# Predictions of a model fitted to DFT for real and hypothetical materials (not first-principles results)

ML-r2SCAN run on tetragonal Pd₂Re (I4/mmm), (001) face finished: WF = 4.58 eV
ML-HSE06+SOC run on GaAs0.875P0.125/AlP on In0.0625Ga0.9375P(001) (remark: this method failed a lab check) finished: barrier height for holes going from GaAs₀.₈₇₅P₀.₁₂₅ to AlP = 1.25 eV
an ML model of a dielectric-dependent hybrid+SOC run on β-(AlₓGa₁₋ₓ)₂O₃ (x = 0.75)/β-Ga₂O₃ heterostructure grown on β-Al₀.₅Ga₁.₅O₃(2̄01) (remark: this method failed a lab check) finished: barrier height for holes going from β-Al₁.₅Ga₀.₅O₃ to β-Ga₂O₃ = -0.38 eV
ML-r2SCAN run on rhombohedral TlAlSe₂ (R3̄m) finished: ε∞ (r2SCAN) = 9.2
ML-r2SCAN+rVV10 run on Li(100)/Cu₂GeTe₃(010) interface (remark: this method failed a lab check) finished: work of interfacial separation = 1.70 J/m²
ML-r2SCAN run on BaCu3Ga2 (Cmcm) finished: free-carrier plasma frequency = 3.35 eV
ML-r2SCAN with HSE06 band edges run on orthorhombic K₃NO₄ (Pnma), substitutional P impurity at the K site (P_K), under the most favorable growth conditions for the defect (remark: further charges may be stable) finished: E_form (EF at midgap) = 4.54 eV
ML-r2SCAN run on non-crystalline NiFeB (atomic ratio Ni:Fe:B = 56:16:28) (remark: a learned potential made the glass) finished: energy of formation ΔEf = -0.09 eV/atom
ML-r2SCAN+rVV10 run on amorphous Sb69Ca31 oxynitride with 50% N (remark: a learned potential made the glass) finished: Young's modulus = 59 GPa
ML-r2SCAN run on cubic MnRuBe₄ (F4̄3m), (110) face finished: WF = 4.70 eV
ML-HSE06+SOC run on InₓAl₁₋ₓAs (x = 0.75)/In₀.₁₂₅Ga₀.₈₇₅As₀.₃₁₂₅Sb₀.₆₈₇₅ heterostructure grown on InP(001) (remark: this method failed a lab check) finished: barrier height for holes going from In₀.₇₅Al₀.₂₅As to In₀.₁₂₅Ga₀.₈₇₅As₀.₃₁₂₅Sb₀.₆₈₇₅ = -0.70 eV
ML-r2SCAN run on hexagonal LaPt₃Cu₂ (P6/mmm), (213̄1) face finished: surface formation energy = 1.67 J/m²